Values estimated by a neural network for real and hypothetical materials.

B1 Nb2 in R$\bar{3}$m
functional: ML-DFT-r2SCAN
phonon-limited resistivity at 300 K: 18.2 μΩ cm

ordered Al$_{1.5}$In$_{4.5}$GaSn in P$\bar{3}$m1
functional: ML-DFT-r2SCAN
formation energy: 0.10 eV per atom

Ni1 O2 Ra1 in P$\bar{4}$3m, radium vacancy diffusion, ion charge: 2, path: the easiest
functional: ML-HSE06 on a learned potential's paths
migration barrier: 1.38 eV

amorphous Se51Al43Y4Ti2 oxynitride with 5% N
functional: ML-DFT-r2SCAN
remark: a learned potential made the glass
estimated gap with tail states: 3.10 eV

Hg3 Lu1 in Cmmm
functional: ML-DFT-r2SCAN
formation energy: -0.34 eV per atom

Ca2SnGeS4 in Cm, Ca on Ge's site
functional: ML-DFT-HSE06
remark: further charges may be stable
transition level above valence band (+1/0): 0.01 eV

NbO$_2$(101)/CuAlS$_2$(110) heterojunction
functional: ML-r2SCAN+rVV10 with HSE06 band edges
valence offset (film less substrate): 0.24 eV

Ag3 Ir4 Mg4 Sc6 in Ima2
functional: ML-DFT-r2SCAN
formation energy: -0.58 eV per atom

Mg1 O9 Sr3 Ta2 in P$\bar{3}$m1, (10$\bar{1}$2) face, from the bulk band edges
functional: ML-DFT-HSE06
ionization energy: 7.09 eV

Ni$_3$B(001)/MoSe$_2$(0001)
functional: ML-r2SCAN+rVV10
remark: this method failed a lab check
work of separation: 1.29 J/m²

Pt5Ga3 on GaN(0001)
functional: ML-DFT-r2SCAN
interface energy: 1.10 J/m²

Pt(100) contact to ML GeS
functional: ML-r2SCAN+rVV10 with HSE06 band edges
remark: this method failed a lab check
electron barrier: 0.97 eV

In$_{0.25}$Ga$_{0.75}$As$_{0.625}$Sb$_{0.375}$/In$_{0.1875}$Al$_{0.6875}$Ga$_{0.125}$As$_{0.5625}$Sb$_{0.4375}$ grown on InAs(110)
functional: ML-HSE06 + SOC
remark: this method failed a lab check
hole barrier from the first layer into the second: 0.30 eV

Zn2TeSe in P3m1, Mo on Zn's site
functional: ML-r2SCAN+rVV10 with HSE06 band edges
remark: further charges may be stable
transition level above valence band (+1/0): 0.65 eV

amorphous Si–Hf–O–N (26.2 at.% Si, 11.2 at.% Hf, 38.2 at.% O and 24.4 at.% N)
functional: ML-r2SCAN with HSE06's shift
remark: a learned potential made the glass; this method failed a lab check
estimated Tauc gap: 4.30 eV

YAlSe3 in P21/c
functional: ML-r2SCAN and r2SCAN+rVV10
static dielectric constant: 14.3